Q: What does ML-r²SCAN give for the (001) face of CeBC (#19)?
A: The WF is 2.5 eV.

Q: What does ML-r²SCAN+rVV10 give for the (001) face of BaSr2SnO (#123)?
A: The WF is 1.9 eV.